Estimates for ideal, clean interfaces

formula & theory & remark & work of interfacial separation [J m-2] \\
\hline
tungsten carbide (101̄0)/antimony telluride (0001) stack & ML-predicted r2SCAN+rVV10 & this method failed a lab check: work of separation & 0.58 \\
C2/m Pt3Si(11-1) on R-3m MgB9N(0001) & ML-predicted r2SCAN+rVV10 & this method failed a lab check: work of separation & 3.86 \\
MgCu₂ (100)/ferroelectric orthorhombic hafnium oxide (110) stack & ML-predicted r2SCAN+rVV10 & this method failed a lab check: work of separation & 2.06 \\
LaMg (111)/Bi₄Se₃ (0001) stack & ML-predicted r2SCAN+rVV10 & - & 2.84 \\
LiGa (111)/titanium monosilicide (001) stack & ML-predicted r2SCAN+rVV10 & - & 1.46 \\
Pt₃Ge (101)/Ti₂AlC (0001) stack & ML-predicted r2SCAN+rVV10 & - & 5.19 \\
R-3m Bi(0001) on I4/mmm NbPd3(001) & ML-predicted r2SCAN+rVV10 & - & 1.5 \\
Zr₅Te₄ (110)/HoTl (100) stack & ML-predicted r2SCAN+rVV10 & - & 1.77 \\